ML estimates (not calculations):

Cr<sub>2</sub>H<sub>6</sub>PbC<sub>14</sub>O<sub>6</sub> (P2<sub>1</sub>/c) by ML-HSE06 hybrid DFT => predicted electronic band gap 2.91 eV